Surrogate-model predictions

3C-SiC, Hf substituting for C next to Be occupying one Si site by ML-predicted HSE06 => complex binding energy for total charge 0 3.32 eV
zinc-blende BAs, In on B's site next to Zr on B's site by ML-HSE06 => fixed-charge binding energy for In_B(0) + Zr_B(+1) → In_B–Zr_B(+1) -0.06 eV
monoclinic HfO2, substitutional B on the Hf site immediately neighbouring Sc occupying one Hf site by estimated HSE06 => binding energy (positive if they attract) (between neutral defects) 1.1 eV
HfZrO4 (space group Pc), single In atom replacing Zr and Ca occupying one Zr site side by side, an ordered alloy by ML-estimated HSE06 => binding energy (positive if they attract) (Ca_Zr(0) + In_Zr(0) → Ca_Zr–In_Zr(0)) 0.66 eV
wurtzite GaN, one Ge atom in place of a host Ga atom directly beside N on the Ga sublattice by surrogate HSE06 => energy released by the reaction Ge_Ga(+1) + N_Ga(+1) → Ge_Ga–N_Ga(+2) -0.21 eV
zinc-blende GaAs, Hf substituting for Ga beside Ga on the As site by ML-estimated HSE06 => E_B (neutral) 1.53 eV
InGaZnO4 (space group P2/m), nearest-neighbour pair of substitutional Mg on the Zn site and one H atom in an interstitial position, an ordered alloy by ML-estimated HSE06 => binding energy of the complex formed via Mg_Zn(0) + H_i(+1) → Mg_Zn–H_i(+1) 0.03 eV
diamond-cubic Ge (space group Fd-3m), complex of hydrogen in an interstitial position and vanadium in an interstitial position by estimated HSE06 => complex binding energy (Fermi energy at mid-gap, isolated defects minus complex) 1.48 eV
α-Al2O3, Ti_Al-Cr_i complex by ML-estimated HSE06 => fixed-charge binding energy for Ti_Al(+1) + Cr_i(+3) → Ti_Al–Cr_i(+4) -1.3 eV
monoclinic ZrO2 (space group P21/c), substitutional I on the O site directly beside W at a site normally held by Zr by ML-estimated HSE06 => binding energy (positive if they attract) (I_O(+3) + W_Zr(+2) → I_O–W_Zr(+5)) -0.86 eV
hexagonal La2O3, nearest-neighbour pair of Nb substituting for La and W on the La sublattice by surrogate HSE06 => fixed-charge binding energy (q = -4) 0.72 eV
h-BN, nearest-neighbor pair of a H interstitial and Sc on the B site by ML-HSE06 => binding energy (positive if they attract) (Fermi level at the valence band's top) 1.49 eV
bixbyite In2O3, Hf on In's site next to a vacancy of O by ML-HSE06 => reaction energy gain for Hf_In(+1) + v_O(+1) + e⁻ → Hf_In–v_O(+1) -0.56 eV
bromellite (BeO), complex of Zr substituting for Be and B at a site normally held by Be at nearest-neighbour separation by ML-HSE06 => neutral-state association energy 2.17 eV
β-Ga2O3 (space group C2/m), substitutional Ge on the Ga sublattice paired with Zn on the Ga site by ML-estimated HSE06 => energy gain upon Ge_Ga(+1) + Zn_Ga(-1) → Ge_Ga–Zn_Ga(0) 0.52 eV
2H-WSe2 (space group P63/mmc), substitutional Mo on the W site in the first coordination shell of a single Se atom replacing W by ML-HSE06 => association energy for Mo_W(0) + Se_W(-2) → Mo_W–Se_W(-2) -0.05 eV
zinc-blende SiGe (space group F-43m), extra F atom between lattice sites next to O at an interstitial site, an ordered alloy by ML-predicted HSE06 => binding energy for F_i(-1) + O_i(0) → F_i–O_i(-1) 0.48 eV
silicon, La on Si's site next to N on Si's site by ML-HSE06 => binding energy, neutral complex from neutral partners 2.38 eV
rutile GeO2, complex of Cd on the Ge site and a C atom at an interstitial site by surrogate HSE06 => reaction energy gain for Cd_Ge(-2) + C_i(+1) → Cd_Ge–C_i(-1) 1.39 eV
diamond (C), In at a C site next to the C vacancy by ML-estimated HSE06 => binding energy (positive if they attract) (In_C(0) + v_C(0) → In_C–v_C(0)) 9.72 eV
low quartz (SiO2), complex of a S_O substitution and a N_i interstitial by ML-HSE06 => binding energy (Fermi level at the conduction band's bottom) 0.39 eV
wurtzite ZnO, As on O's site next to Ga on Zn's site by surrogate HSE06 => binding energy of the complex formed via As_O(-1) + Ga_Zn(+1) → As_O–Ga_Zn(0) 0.9 eV
cubic Y2O3, complex of a single O vacancy and In occupying one Y site at nearest-neighbour separation by estimated HSE06 => energy released by the reaction In_Y(-1) + v_O(0) → In_Y–v_O(-1) 1.16 eV